Estimated by a model fitted to DFT

SiC (silicon carbide) (F-43m), Cr_i migration, 3C, q=+2 by estimated hybrid DFT (HSE06) => migration barrier 3.19 eV